Surrogate-model predictions

The first-neighbour pair formed by the F-on-O substitution and one Zr atom in an interstitial position in monoclinic ZrO2 was studied in estimated HSE06, where its binding energy (positive if they attract) (Fermi level at mid-gap) equals -0.68 eV. Migration of interstitial Co in BN (space group F-43m) (zinc-blende, charge +1) was studied in ML-estimated r2SCAN, where its activation energy for migration equals 1.32 eV.